Estimates, from a fitted model

For each compound: ML-estimated energy gap [electronvolts]; ML-estimated H_V [GPa]; ML-estimated room-temperature thermal conductivity [W/(m K)]
CdF₁₀O₂Se₂ = 5.29 1.37 1.10
Y3Zn9(OH)19Cl8 = 5.07 2.01 1.69
Ti(WO4)2 = 3.44 5.2 3.70
AgGaGeTe₄ = 0.85 2.34 1.06
Ca₂FeRe₀.₇Os₀.₃O₆ = 0.56 8.6 2.51
Zn₀.₈₅Be₀.₁₅Se = 3.00 2.05 4.66
B₂GaNa₃O₆ = 4.67 4.32 2.10
AlGe₂LiS₆ = 3.37 3.40 1.81